{"formula": "Al2GeSe", "sg": "I-42d", "case": "Be replacing Al (Be_Al)", "xc": "ML-DD-RSH-CAM", "remark": "further charges may be stable", "trap level E_t − E_v (0/−1) [eV]": 0.6}
{"formula": "MgSiN2", "sg": "Pna2_1", "xc": "ML-DFT-r2SCAN", "average LTC at 300 K excluding isotope scattering, from r2SCAN Boltzmann transport calculations [W m-1 K-1]": 61}
{"formula": "Cs2ZrTe3", "sg": "P2_1/c", "case": "Te and Zr on each other's sites, charge: 0", "xc": "ML-DFT-r2SCAN", "total energy change on exchanging the positions of two nearby atoms [eV]": 3.3}
{"formula": "TiRuOsGe (110)", "sg": "F-43m", "xc": "ML-DFT-r2SCAN", "WF [eV]": 4.5}
{"formula": "Ca(111)–GaN(11−20) interface", "xc": "ML-r²SCAN+rVV10", "remark": "this method failed a lab check", "work of separation W_sep [J m-2]": 1.9}
{"formula": "interface between largely disordered MgSc and amorphous Al2O3", "xc": "ML-DFT-r2SCAN", "remark": "a learned potential made the glass; this method failed a lab check", "gate electrode EWF [eV]": 3.3}
{"formula": "P2O3", "sg": "Fd-3m", "xc": "ML-HSE06+D3", "predicted band gap [eV]": 5.4}
{"formula": "Ca3Rh7As4", "sg": "C2/m", "xc": "ML-DFT-r2SCAN", "G [GPa]": 63}